Estimates, from a fitted model

For each compound: ML-estimated static dielectric constant; ML-estimated bulk modulus [GPa]
Cs2Nd2As4SO17 = 9.2 50.0
CaSeMo2O9 = 11.0 50.0
InCl0.03Br0.97 = 43.6 17.8
S0.75Se0.25 = 6.6 10.5
Si4Ag2O9 = 6.6 80
LuMgO3 = 15.8 162
Eu0.98Tm0.02CrO3 = 19.5 184
Cs2Se8O = 9.1 11.7